CuPdO3 (space group No. 65) by ML-r²SCAN → E_coh per atom 3.9 eV/atom
RuBi4 (space group No. 53) by ML-r2SCAN+rVV10 → E_coh per atom 3.3 eV/atom